a-Nb-Ca-O (cation ratio Nb:Ca = 87:13) was studied in ML-r2SCAN+rVV10 (remark: a learned potential made the glass), where its density equals 4.20 g/cm³. perovskite lanthanum tungsten nitride was studied in ML-r²SCAN, where its formation energy equals -1.21 eV/atom. Within ML-r²SCAN, the MgTaO4(1 3 1) surface [Cmmm, #65] is found to have a work function of 6.76 eV. Within ML-r²SCAN, the Cs2Ge2ThS4(1 1 0) surface [Pbam, #55] is found to have an ionization potential of 3.34 eV.